Calculated results with some random noise added

compound	case	theory	migration barrier (within the (0 0 1) plane) [eV]
SnO	mobile interstitial In, q = +1, tetragonal	approximate r2SCAN	0.41